Values estimated by a neural network for real and hypothetical materials (not calculations)

[ML-r2SCAN] Na2PtTeF6 (P-31c): effective hole mass = 11 m0
[ML-r2SCAN+U] SnBi2Se4 (C2/c): effective hole mass = 0.4 m0
[ML-r2SCAN+rVV10, without spin-orbit coupling, averaged at 300 K, over all directions] MgGa8SiSb2As8 (I2_12_12_1): average hole effective mass = 0.4 m0
[ML-r2SCAN+rVV10] ordered FrCs1.5K5Li2.5Br10 (C2): effective hole mass = 7 m0